Machine-learning estimates:

compound & theory & remark & density ρ [g/cc] \\
\hline
melt-quenched amorphous Ge$_{0.7}$Pb$_{0.3}$O$_{1.7}$ & ML-r2SCAN+rVV10 & a learned potential made the glass & 5.45 \\
amorphous Al51As49 oxynitride with 21% N & ML-r2SCAN+rVV10 & a learned potential made the glass & 3.94 \\
melt-quenched amorphous hafnium calcium aluminum oxynitride (Hf$_{0.64}$Ca$_{0.2}$Al$_{0.16}$O$_{1.251}$N$_{0.313}$) & ML-r2SCAN+rVV10 & a learned potential made the glass & 7.53 \\
a-Fe$_{0.59}$W$_{0.29}$B$_{0.12}$ & ML-r2SCAN & a learned potential made the glass & 11.84 \\
amorphous B65S35 oxynitride with 6% N & ML-r2SCAN+rVV10 & a learned potential made the glass & 2.41 \\
melt-quenched amorphous In$_{0.61}$S$_{0.33}$Sb$_{0.06}$ & ML-r2SCAN+rVV10 & a learned potential made the glass & 5.61 \\
melt-quenched amorphous Hf$_{0.48}$Al$_{0.28}$Ge$_{0.24}$O$_{1.86}$ & ML-r2SCAN+rVV10 & a learned potential made the glass & 6.75 \\
melt-quenched amorphous hafnium silicon strontium zirconium oxynitride (Hf$_{0.5}$Si$_{0.28}$Sr$_{0.14}$Zr$_{0.08}$O$_{0.744}$N$_{0.744}$) & ML-r2SCAN+rVV10 & a learned potential made the glass & 6.92 \\
melt-quenched amorphous Al$_{0.76}$Si$_{0.11}$P$_{0.07}$B$_{0.06}$O$_{x}$ & ML-r2SCAN+rVV10 & a learned potential made the glass & 2.93 \\
melt-quenched amorphous Ba$_{0.66}$Y$_{0.23}$Ga$_{0.11}$O$_{1.17}$ & ML-r2SCAN+rVV10 & a learned potential made the glass & 5.37 \\
amorphous Sb24Ge41Se35 & ML-r2SCAN+rVV10 & a learned potential made the glass & 5.21 \\
amorphous La72Ba16Hf12 oxide & ML-r2SCAN+rVV10 & a learned potential made the glass & 6.39 \\
melt-quenched amorphous Bi$_{0.52}$Te$_{0.48}$O$_{1.74}$ & ML-r2SCAN+rVV10 & a learned potential made the glass & 7.14 \\
a-Fe$_{0.89}$W$_{0.11}$ & ML-r2SCAN & a learned potential made the glass & 9.36 \\
melt-quenched amorphous B$_{0.64}$Sr$_{0.18}$Zr$_{0.18}$O$_{1.5}$ & ML-r2SCAN+rVV10 & a learned potential made the glass & 3.34 \\
amorphous Al92Fe8 oxynitride with 51% N & ML-r2SCAN+rVV10 & a learned potential made the glass & 3.25 \\
melt-quenched amorphous Ge$_{0.51}$Se$_{0.49}$ & ML-r2SCAN+rVV10 & a learned potential made the glass & 4.78 \\
amorphous Ta81Zr10Hf9 oxide & ML-r2SCAN+rVV10 & a learned potential made the glass & 7.54 \\
melt-quenched amorphous Sc$_{0.54}$Ge$_{0.46}$O$_{1.73}$ & ML-r2SCAN+rVV10 & a learned potential made the glass & 4.15 \\
melt-quenched amorphous Se$_{0.35}$Si$_{0.31}$Ge$_{0.19}$Sb$_{0.15}$ & ML-r2SCAN+rVV10 & a learned potential made the glass & 4.21 \\
amorphous Si53Y34Sc13 oxynitride with 15% N & ML-r2SCAN+rVV10 & a learned potential made the glass & 3.73 \\
melt-quenched amorphous B$_{0.63}$S$_{0.21}$Sn$_{0.16}$ & ML-r2SCAN+rVV10 & a learned potential made the glass & 4.26 \\
melt-quenched amorphous W$_{0.58}$Hf$_{0.42}$O$_{2.58}$ & ML-r2SCAN+rVV10 & a learned potential made the glass & 6.54 \\
melt-quenched amorphous Ge$_{0.41}$Ga$_{0.28}$Sn$_{0.19}$Zn$_{0.12}$O$_{1.74}$ & ML-r2SCAN+rVV10 & a learned potential made the glass & 5.13 \\